Surrogate-model predictions

a film of Y$_{5}$Si$_{3}$(0001) on Ag$_{2}$BaS$_{2}$(0001) was studied in surrogate r²SCAN+rVV10 (remark: this method failed a lab check: work of separation), where its work of separation equals 2.51 J/m².

a film of ScSi(010) on MgB$_{2}$(10$\bar{1}$1) was studied in surrogate r²SCAN+rVV10, where its work of separation equals 1.98 J/m².

F-43m ScPdSb(100) on F-43m NbRuSb(110) was studied in surrogate r²SCAN+rVV10, where its work of separation equals 2.14 J/m².

Within surrogate r²SCAN+rVV10, a film of AlB$_{2}$(0001) on polar orthorhombic ZrO$_{2}$(110) (remark: this method failed a lab check: work of separation) is found to have a work of separation of 1.51 J/m².

Within surrogate r²SCAN+rVV10, a film of NaInS$_{2}$(10$\bar{1}$4) on PtAs$_{2}$(100) is found to have a work of separation of 0.59 J/m².

Within surrogate r²SCAN+rVV10, rhombohedral RbLaS2 (0001) on rhombohedral ferric oxide (0001) is found to have a work of separation of 0.6 J/m².

a film of Ca$_{3}$BiN(110) on ZnP$_{2}$(001) was studied in surrogate r²SCAN+rVV10, where its work of separation equals 1.11 J/m².

Within surrogate r²SCAN+rVV10, Pm-3m TmIn3(110) on P6/mmm TaB2(10-12) is found to have a work of separation of 2.85 J/m².

Within surrogate r²SCAN+rVV10, a film of Ni$_{3}$S$_{2}$(01$\bar{1}$2) on BaCl$_{2}$(100) (remark: this method failed a lab check: work of separation) is found to have a work of separation of 0.67 J/m².

a film of Ti$_{3}$AlC$_{2}$(0001) on CoSi(100) was studied in surrogate r²SCAN+rVV10, where its work of separation equals 4.52 J/m².

Within surrogate r²SCAN+rVV10, a film of Mo$_{5}$Ge$_{3}$(110) on Ta$_{5}$Si$_{3}$(110) is found to have a work of separation of 5.44 J/m².

Within surrogate r²SCAN+rVV10, a film of Hf(10$\bar{1}$0) on CsPbF$_{3}$(100) (remark: this method failed a lab check: work of separation) is found to have a work of separation of 2.41 J/m².

a film of Pd$_{3}$Sn(100) on Cr$_{3}$C(011) was studied in surrogate r²SCAN+rVV10, where its work of separation equals 4.2 J/m².

Within surrogate r²SCAN+rVV10, a film of CuAu(001) on RuP$_{2}$(010) (remark: this method failed a lab check: work of separation) is found to have a work of separation of 2.7 J/m².

Within surrogate r²SCAN+rVV10, a film of ZnSe(110) on InGaO$_{3}$(0001) is found to have a work of separation of 1.08 J/m².

Within surrogate r²SCAN+rVV10, a film of Co$_{2}$MnGa(100) on Ta$_{5}$B$_{6}$(010) is found to have a work of separation of 5.53 J/m².

a film of V$_{3}$B$_{4}$(110) on Sr$_{2}$NI(11$\bar{2}$0) was studied in surrogate r²SCAN+rVV10 (remark: this method failed a lab check: work of separation), where its work of separation equals 1.55 J/m².

Within surrogate r²SCAN+rVV10, Pna21 BeSiN2(010) on P-421m BaTe3(100) is found to have a work of separation of 0.48 J/m².

Within surrogate r²SCAN+rVV10, a film of NiSb(10$\bar{1}$1) on tetragonal YSi$_{2}$(001) is found to have a work of separation of 2.84 J/m².

Within surrogate r²SCAN+rVV10, a film of Bi$_{2}$Al$_{4}$O$_{9}$(010) on KHgF$_{3}$(110) is found to have a work of separation of 0.37 J/m².

Within surrogate r²SCAN+rVV10, Im-3m Na(100) on Pnma TiB(001) is found to have a work of separation of 1.35 J/m².

a film of Ca$_{3}$VN$_{3}$(001) on CdSiAs$_{2}$(110) was studied in surrogate r²SCAN+rVV10, where its work of separation equals 1.3 J/m².

P4/mbm Nb3Si2(111) on P-3m1 HfS2(0001) was studied in surrogate r²SCAN+rVV10 (remark: this method failed a lab check: work of separation), where its work of separation equals 1.21 J/m².

Within surrogate r²SCAN+rVV10, a film of V$_{2}$AlC(10$\bar{1}$0) on ZrCl$_{2}$(0001) (remark: this method failed a lab check: work of separation) is found to have a work of separation of 0.16 J/m².